Predictions of a model fitted to DFT (not first-principles results).

ML-r2SCAN meta-GGA gives CRhSn2 [Cmcm] an absorption cross section per unit volume of a small sphere in water from 400 to 700 nm of 13.0 μm²/μm³.